Source of all values: a machine-learned model estimating the named method's output, not calculations or measurements. Some random noise has been added.

Turning to interstitial Co in the first coordination shell of one Ti atom in place of a host Ge atom in Ge (Fd-3m) (remark: all defects neutral), the ML-estimated HSE06 binding energy amounts to 1.07 eV.
In the case of a dopant-vacancy complex of composition BiSn3V in Ge (Fd-3m), the total complex binding energy (summed formation energies of the neutral constituents minus that of the neutral cluster) from ML-estimated HSE06 is 3.1 eV.
Method: ML-estimated HSE06; property: neutral-state binding energy; structure: a defect pair in silicon with one Sr atom in place of a host Si atom next to a single As atom replacing Si; value: about 1.8 eV.
Within the ML-estimated HSE06 approximation, the total association energy (energy released when the vacancy and all dopants come together, all species neutral) for a cluster of one Ge and two Be substituted next to a vacancy in silicon takes the value 3.86 eV.
Next is a pair of adjacent defects in SiGe (F-43m) comprising an extra Pt atom between lattice sites and interstitial Zr, where ML-estimated HSE06 puts the binding energy (energy released when two neutral defects form a neutral pair) at 1.4 eV.
